Output of a DFT surrogate for possibly hypothetical materials (not simulated directly).

With ML-r2SCAN+rVV10, we obtain for melt-quenched amorphous Hf₀.₃₆Si₀.₁₉Te₀.₄₅ (remark: a learned potential made the glass) a ΔE_form of -0.53 eV atom⁻¹. Calculations on amorphous C74Si20N6 at 2.835 g/cm³ with ML-r2SCAN+rVV10 (remark: a learned potential made the glass) yield a ΔE_form of 0.42 eV atom⁻¹.